Surrogate-model predictions

Rh(111) grown on MgAu(110); surrogate r2SCAN+rVV10; work of separation 3.2 J/m²
hexagonal La(0001) grown on PtTe(0001); surrogate r2SCAN+rVV10; work of separation 2.2 J/m²
HfB2(0001) grown on rhombohedral InSe(0001); surrogate r2SCAN+rVV10 (remark: this method failed a lab check: work of separation); work of separation 2.2 J/m²
interface between Ni(001) and Zr-terminated CaZrO3(010); surrogate r2SCAN+rVV10 (remark: this method failed a lab check: a work of adhesion's change between two substrates); work of separation 1.8 J/m²
ZrC(100) grown on CdSnAs2(100); surrogate r2SCAN+rVV10 (remark: this method failed a lab check: work of separation); work of separation 1.2 J/m²
P4/mmm CuAu(001) on P63/mcm Y5Si3(0001); surrogate r2SCAN+rVV10; work of separation 3.5 J/m²
tetragonal MoO2(100) grown on La4Ti3O12(0001); surrogate r2SCAN+rVV10 (remark: this method failed a lab check: work of separation); work of separation 1 J/m²
ZnAl2S4(111) grown on CaCrO4(100); surrogate r2SCAN+rVV10; work of separation 0.8 J/m²